Estimated by a model fitted to DFT

crystal & functional & remark & work of separation [J/m²] \\
\hline
Imm2 Cu2GeTe3(101) on I4/mmm NbGa3(101) & surrogate r2SCAN+rVV10 & - & 1.64 \\
tetragonal CuAlSe₂ (101)/rhombohedral RbDyO₂ (101̄4) stack & surrogate r2SCAN+rVV10 & - & 0.69 \\
I4/mmm Na2HgO2(001) on F-43m BeS(100) & surrogate r2SCAN+rVV10 & - & 1.4 \\
MoSi2-type OsAl₂ (001)/pyrochlore Ca₂Ta₂O₇ (100) stack & surrogate r2SCAN+rVV10 & - & 1.02 \\
tetragonal CuAlS₂ (110)/cubic GaSb (110) stack & surrogate r2SCAN+rVV10 & - & 0.45 \\
hexagonal WC (101̄0)/cubic PtAl (110) stack & surrogate r2SCAN+rVV10 & - & 3.15 \\
cubic Ag₂O (110)/cubic PbTe (100) stack & surrogate r2SCAN+rVV10 & - & 1.09 \\
hexagonal AlB₂ (101̄2)/β-Mo₂N (001) stack & surrogate r2SCAN+rVV10 & - & 3.38 \\
cubic RuAl (100)/cubic MgRh₂O₄ (110) stack & surrogate r2SCAN+rVV10 & this method failed a lab check: work of separation & 4.06 \\
tetragonal TiSb₂ (101)/cubic ZrN (100) stack & surrogate r2SCAN+rVV10 & - & 1.64 \\
cubic Mo₃Ge (111)/hexagonal SrIn₂P₂ (0001) stack & surrogate r2SCAN+rVV10 & this method failed a lab check: work of separation & 3.15 \\
orthorhombic Y₃TaO₇ (010)/cubic C (100) stack & surrogate r2SCAN+rVV10 & - & 2.5 \\